Values estimated by a neural network for known or invented materials (not first-principles results):

[ML-RPBE] Mg2BaPt5B2 (100) (space group P4/mbm, #127): adsorption energy of atomic carbon at the GGA-RPBE level = 2.94 eV
[ML-r²SCAN] Ba3TiMoO8 (space group R3m): bulk elastic modulus = 67 GPa
[ML-r²SCAN] Hf (space group P63/mmc), dilute Zn solute: ΔH_sol (elemental solute reference) = 0.03 eV
[ML-r²SCAN+rVV10] melt-quenched amorphous Ga20Al20O60 (remark: a learned potential made the glass): Young's modulus (Y) = 137 GPa
[ML-r²SCAN+rVV10] LaIn2Sb3 (space group Cc, #9): average electron effective mass = 0.240 mₑ
[ML-r²SCAN] CuGa5S8 (space group P-42m, #111): G = 31.3 GPa
[ML-r²SCAN] Ta2V4O9 (space group P-3c1, #165): G = 80 GPa
[ML-HSE06] melt-quenched amorphous Si22.7La15.8O46.8N14.8 (remark: a learned potential made the glass): predicted energy gap including band tails = 4.47 eV
[an ML model of a learned potential] melt-quenched amorphous Al15.6Si12.4Mg12O60.1: mass density ρm = 2.67 g/cm³
[ML-r²SCAN+rVV10] bilayer LiAsO3 (remark: this method failed a lab check): work of separation W_sep = 0.363 J m-2
[ML-r²SCAN] amorphous SiO2/HfO2 with a mixed-oxide dipole layer (50% U, 50% Bi) (remark: a learned potential made the glass; this method failed a lab check; the HfO2 is largely crystalline): ΔVT = -0.393 V
[ML-HSE06 + spin-orbit coupling] Zn0.5625Cd0.4375Se0.75Te0.25/InAlP (50% In), pseudomorphic on GaSb(001) (remark: this method failed a lab check): conduction band offset (second layer relative to the first layer) = 0.21 eV
[ML-r²SCAN+rVV10] BL Li3TeO3(OH) (remark: this method failed a lab check): work of separation W_sep = 0.290 J m-2
[ML-RPBE] FeCr2Ir4 (space group C2/m), (20-1) surface: adsorption energy of atomic hydrogen at the GGA-RPBE level = -0.52 eV
[ML-r²SCAN] melt-quenched amorphous zirconium-nitrogen (83 at.% Zr and 17 at.% N) (remark: a learned potential made the glass): material density = 6.44 g/cm³
[ML-r²SCAN] HfZrAsP (space group P-6m2, #187): predicted energy band gap = 0.00 eV
[ML-r²SCAN+rVV10 with HSE06 band edges] InGaP2 (space group R3m, #160), missing gallium atom (v_Ga), at the allowed chemical potentials that minimize its formation energy (remark: further charges may be stable): defect formation energy at mid-gap = 2.34 eV
[ML-r²SCAN+rVV10, quasi-harmonic to first order] Hf3Zr4Sb5 (space group P2/m, #10): mean linear thermal expansion coefficient at 300 K from r2SCAN = 8.6 10⁻⁶/K
[ML-r²SCAN] Ni with B in solid solution (800 K): grain boundary segregation free energy = -1.59 eV
[ML-r²SCAN+rVV10 with HSE06 band edges] La2Si2O7(011) deposited on Cu2CdSnTe4(101): valence band offset (film relative to the substrate) = -2.33 eV
[ML-r²SCAN+rVV10] amorphous Ti73Si14Y8Ta5 oxide (remark: a learned potential made the glass): formation energy per atom (E_form) = -3.29 eV per atom
[ML-HSE06] melt-quenched amorphous germanium-arsenic-tellurium-selenium (33 at.% Ge, 18 at.% As, 11 at.% Te and 38 at.% Se) (remark: a learned potential made the glass): predicted gap without tail states = 1.71 eV
[ML-r²SCAN with HSE06 band edges] CaAl4O7 (space group Pmn2_1, #31), missing calcium atom (v_Ca), at the allowed chemical potentials that minimize its formation energy (remark: further charges may be stable): defect formation energy at mid-gap = 2.07 eV
[ML-r²SCAN+rVV10] Hf5Bi3 (space group P63/mcm), (10-10) surface: WF = 4.11 eV